ML-r2SCAN+U and HSE06 gives triclinic Zr₂MnCo₇O₁₂ (P-1, #2) a total (electronic + ionic) dielectric constant of 15.0.

ML-r2SCAN gives amorphous Mg42Hf36Si22 oxide (remark: a learned potential made the glass) a static dielectric constant of 12.0.

ML-HSE06 predicts that monoclinic FrCs₂Si₃Hg₃Te₉ (P2₁, #4) has a predicted E_gap of 1.85 eV.

ML-r2SCAN with HSE06 band edges gives the P(O) defect in rhombohedral InGaO₃ (R-3, #148) (Δμ at the growth limit of lowest defect ΔH_f) (remark: further charges may be stable) a formation energy ΔE_f with the Fermi level at the center of the bandgap of 2.78 eV.